Estimates, from a fitted model

# ML-estimated band gap [eV]; ML-estimated volume per atom [Å³]; ML-estimated incompressibility [GPa]; ML-estimated heat conductivity [W/(m K)]; ML-estimated formation enthalpy [eV/atom]
Mn3 Mo3 O27 Se6 Te2 is 2.58 14.09 46.4 1.4 -1.43
Na3Zn(AlSe2)5 is 3.25 25.3 28.8 1.2 -1.19
In0.95Al0.05PS4 is 3.28 24.0 24.1 1.9 -0.52
C2 Eu1 K1 O6 is 3.13 13.07 54 3.2 -2.28
Ca1 Hg1 O2 is 3.58 16.65 72 6.2 -1.95
Al3AgAs2Se2 is 2.14 23.2 66 2.2 -0.67
SnS$_{0.1}$Se$_{1.9}$ is 1.22 25.7 32.5 3.7 -0.43
Mg2 N3 Ta1 is 2.44 10.61 174 5.4 -1.32
Ho1 Rb1 Te3 Zn1 is 1.75 33.9 22.5 0.9 -1.22
Na$_{0.5}$K$_{0.5}$NbSe$_2$O$_7$ is 3.73 15.04 33.7 1.4 -1.75
BeSiAs2 is 1.70 18.75 87 63 -0.29
Sr2MnSO6 is 4.55 13.02 96 1.9 -2.60
NaNbTe2O7 is 3.54 14.49 46.0 1.3 -1.84
CeTl2Cl6 is 3.21 29.8 21.7 0.61 -1.83
La3BiO6 is 3.20 17.41 100 1.6 -3.08
Be1 Cu1 Ho1 S3 is 2.44 17.93 73 1.4 -1.46